# A fitted model's guesses for materials that may not exist

crystal  space group  case  theory  migration energy [eV]
methane (CH4)  I-42m, No. 121  H vacancy diffusion, path: the easiest  ML-HSE06 on a learned potential's paths  0.22
Sm3SbO7  Cmcm, No. 63  Sm vacancy diffusion, ion charge: 3, path: the easiest  ML-r2SCAN on a learned potential's paths  2.49
Ho3Bi5O12  Ia-3d  Ho migration by the interstitial mechanism, charge: 3, path: the easiest  ML-HSE06 on a learned potential's paths  1.67
AlVO4  I-4  O migration by the interstitial mechanism, path: the easiest  ML-HSE06 on a learned potential's paths  1.03